Machine-learning estimates, not calculations

ML-r2SCAN+rVV10 run on R3c BiFeO3(11-20) on F-43m AlSb(110) finished: work of separation per unit area = 1.7 J m⁻²
ML-r2SCAN+rVV10 run on AlAs(100)/ZnSe(100) junction finished: work of separation per unit area = 2.3 J m⁻²
ML-r2SCAN+rVV10 run on I4/mmm In(001) on C2/c Y2GeO5(10-1) (remark: this method failed a lab check: work of separation) finished: work of separation per unit area = 0.5 J m⁻²
ML-r2SCAN+rVV10 run on rhombohedral BaTiO3(11-20)/BaO(100) junction finished: work of separation per unit area = 0.5 J m⁻²